Q: What does ML-r2SCAN meta-GGA give for a tetragonal CuPt(0 0 1) slab (P4/nmm, tetragonal)?
A: The work function is 5.11 eV.

Task: estimate the ML-r2SCAN meta-GGA result for monoclinic C$_{2}$CrMnSc (C2/m, monoclinic).
Answer: estimated band gap 0.00 eV

Q: What does ML-r2SCAN+rVV10 give for rhombohedral GePdSe$_{3}$ (R-3, rhombohedral)?
A: The mean electron mass is 0.47 m_e.

Task: estimate the ML-HSE06+SOC result for In$_{0.3125}$Ga$_{0.6875}$As/In$_{0.5}$Al$_{0.375}$Ga$_{0.125}$As, strained to GaAs$_{0.5}$P$_{0.5}$ (001) (remark: this method failed a lab check).
Answer: hole barrier from the first layer into the second 0.17 eV

Q: What does ML-HSE06 hybrid DFT give for trigonal CuGeO$_{4}$Zn (P3, trigonal)?
A: The estimated band gap is 3.52 eV.

Task: estimate the ML-HSE06 hybrid DFT result for Cu2CdGa2O6 (Amm2).
Answer: estimated band gap 2.96 eV

Q: What does ML-r2SCAN+rVV10 with HSE06 band edges give for monolayer SnO contacted by Ni(100) (remark: this method failed a lab check)?
A: The electron barrier is 1.87 eV.

Q: What does ML-r2SCAN meta-GGA give for an orthorhombic LuPd$_{2}$Si(3 0 1) slab (Pnma, orthorhombic)?
A: The work function is 4.16 eV.